Machine-learning estimates, not calculations

## monoclinic HfO2 (space group P21/c), nearest-neighbor pair of an extra, interstitial K atom and In at a Hf site
estimated HSE06 results
binding energy for all-neutral constituents: 5.53 eV

## 3C-SiC, single Fe interstitial in the first coordination shell of an extra Be atom between lattice sites
surrogate HSE06 results
remark: shallow levels aren't counted
location of ε(+1/0) above the valence band edge: 2.13 eV